Estimates for ideal, clean interfaces

| compound | theory | remark | result |
|---|---|---|---|
| P-3m1 CaI2(0001) on Pnma GeSe(001) | ML-estimated r2SCAN+rVV10 | - | work per unit area to separate the interface into two free surfaces 0.16 J m-2 |
| cubic hafnium oxide (111) covered by monoclinic molybdenum ditelluride (001) | ML-estimated r2SCAN+rVV10 | this method failed a lab check: work of separation | work per unit area to separate the interface into two free surfaces 0.42 J m-2 |
| enargite-type copper selenophosphate (110) covered by B1 cadmium oxide (100) | ML-estimated r2SCAN+rVV10 | - | work per unit area to separate the interface into two free surfaces 0.49 J m-2 |
| tetragonal Sr3Ti2O7 (001) covered by orthorhombic perovskite neodymium scandate (101) | ML-estimated r2SCAN+rVV10 | - | work per unit area to separate the interface into two free surfaces 1.89 J m-2 |
| orthorhombic Y3Ge4 (001) covered by tetragonal Ba2Nb5O9 (001) | ML-estimated r2SCAN+rVV10 | - | work per unit area to separate the interface into two free surfaces 1.48 J m-2 |
| Pmmn CuTe(001) on Pnma BaSi2O5(100) | ML-estimated r2SCAN+rVV10 | this method failed a lab check: work of separation | work per unit area to separate the interface into two free surfaces 0.2 J m-2 |
| Fd-3m Si(100) on Cmc21 HfGeTe4(010) | ML-estimated r2SCAN+rVV10 | - | work per unit area to separate the interface into two free surfaces 1.02 J m-2 |
| 3C-Ag (110) covered by tetragonal Ta2Ni (211) | ML-estimated r2SCAN+rVV10 | - | work per unit area to separate the interface into two free surfaces 2.93 J m-2 |
| cubic zinc selenide (110) covered by tetragonal magnesium silicon arsenide (101) | ML-estimated r2SCAN+rVV10 | - | work per unit area to separate the interface into two free surfaces 0.73 J m-2 |
| P-6m2 MoC(11-20) on P63/mmc C(0001) | ML-estimated r2SCAN+rVV10 | - | work per unit area to separate the interface into two free surfaces 0.73 J m-2 |
| cubic antiperovskite K3OI (100) covered by tetragonal AlInAs2 (001) [zincblende (100)] | ML-estimated r2SCAN+rVV10 | - | work per unit area to separate the interface into two free surfaces 1.19 J m-2 |
| Immm K2PtS2(001) on Fm-3m HfO2(111) | ML-estimated r2SCAN+rVV10 | - | work per unit area to separate the interface into two free surfaces 0.41 J m-2 |
| cubic perovskite strontium manganite (110) covered by orthorhombic perovskite lanthanum chromite (100) | ML-estimated r2SCAN+rVV10 | - | work per unit area to separate the interface into two free surfaces 2.97 J m-2 |
| Cmcm BaZnOS(010) on P4/nmm BaHCl(001) | ML-estimated r2SCAN+rVV10 | - | work per unit area to separate the interface into two free surfaces 0.3 J m-2 |
| hexagonal zirconium diboride (10-11) covered by orthorhombic Ag3Sn (021) | ML-estimated r2SCAN+rVV10 | - | work per unit area to separate the interface into two free surfaces 2.08 J m-2 |
| P-AuBr (001) covered by cubic argon (100) | ML-estimated r2SCAN+rVV10 | - | work per unit area to separate the interface into two free surfaces 0.11 J m-2 |
| cubic lanthanum tristannide (110) covered by tetragonal Nb3Si2 (110) | ML-estimated r2SCAN+rVV10 | - | work per unit area to separate the interface into two free surfaces 2.96 J m-2 |
| orthorhombic cadmium diphosphide (010) covered by cubic Ta3Al2C (100) | ML-estimated r2SCAN+rVV10 | this method failed a lab check: work of separation | work per unit area to separate the interface into two free surfaces 2.14 J m-2 |
| potassium (110) on B-terminated zirconium diboride (0001) (aluminium diboride structure) | ML-estimated r2SCAN+rVV10 | this method has passed no lab check, and failed one on pairs that react | reversible work per unit area to separate the interface into two free surfaces 2.07 J m-2 |
| cubic cesium hydride (100) covered by H-phase Ti2AlN (10-10) | ML-estimated r2SCAN+rVV10 | this method failed a lab check: work of separation | work per unit area to separate the interface into two free surfaces 0.49 J m-2 |
| I-42m Cu2ZnGeS4(110) on R-3c NaNO3(10-14) | ML-estimated r2SCAN+rVV10 | - | work per unit area to separate the interface into two free surfaces 0.19 J m-2 |
| P63/mmc Mg(10-10) on P6/mmm VB2(10-11) | ML-estimated r2SCAN+rVV10 | - | work per unit area to separate the interface into two free surfaces 2.17 J m-2 |
| tetragonal KGa3 (112) covered by tetragonal CoGa3 (001) | ML-estimated r2SCAN+rVV10 | this method failed a lab check: work of separation | work per unit area to separate the interface into two free surfaces 2 J m-2 |
| hexagonal molybdenum disulfide (0001) covered by MgCu2-type ZrW2 (100) | ML-estimated r2SCAN+rVV10 | this method failed a lab check: work of separation | work per unit area to separate the interface into two free surfaces 1.69 J m-2 |
| orthorhombic Na2PtO2 (011) covered by monoclinic Co2Al9 (101) | ML-estimated r2SCAN+rVV10 | this method failed a lab check: work of separation | work per unit area to separate the interface into two free surfaces 1.15 J m-2 |
| cotunnite-type barium hydride (001) covered by hexagonal yttrium disilicide (11-20) | ML-estimated r2SCAN+rVV10 | this method failed a lab check: work of separation | work per unit area to separate the interface into two free surfaces 0.95 J m-2 |
| cubic ScPtSb (100) covered by monoclinic Ni5Ge3 (100) | ML-estimated r2SCAN+rVV10 | this method failed a lab check: work of separation | work per unit area to separate the interface into two free surfaces 2.65 J m-2 |
| barium (110) on silica (111) (α-cristobalite structure) | ML-estimated r2SCAN+rVV10 | this method failed a lab check: a work of adhesion's change between two substrates | reversible work per unit area to separate the interface into two free surfaces 1.52 J m-2 |
| cubic cobalt disilicide (111) covered by hexagonal close-packed lutetium (10-11) | ML-estimated r2SCAN+rVV10 | - | work per unit area to separate the interface into two free surfaces 3.85 J m-2 |
| tetragonal cadmium tin phosphide (100) covered by cubic lead sulfide (100) | ML-estimated r2SCAN+rVV10 | - | work per unit area to separate the interface into two free surfaces 0.38 J m-2 |
| tetragonal tungsten monoboride (001) covered by tetragonal TaRu (101) | ML-estimated r2SCAN+rVV10 | - | work per unit area to separate the interface into two free surfaces 5.1 J m-2 |
| hexagonal copper aluminum oxide (10-10) covered by cubic BaMoO3 (100) | ML-estimated r2SCAN+rVV10 | this method failed a lab check: work of separation | work per unit area to separate the interface into two free surfaces 0.97 J m-2 |